Machine-learning estimates, not calculations

| compound | theory | remark | ideal work of separation (W_sep) [J m-2] |
|---|---|---|---|
| Pnma Ir₂Si (001) deposited on R3m NiS (11-20) | ML-predicted r2SCAN+rVV10 | - | 2.3 |
| R-3c LaCuO₃ (11-20) deposited on I4/mmm WSi₂ (101) | ML-predicted r2SCAN+rVV10 | - | 3.6 |
| R-3 ScCl3(0001) on Fm-3m ZrO2(111) | ML-predicted r2SCAN+rVV10 | - | 0.3 |
| Fm-3m Co₂FeAl (100) deposited on Pbam PbZrO₃ (001) | ML-predicted r2SCAN+rVV10 | this method failed a lab check: work of separation | 2.8 |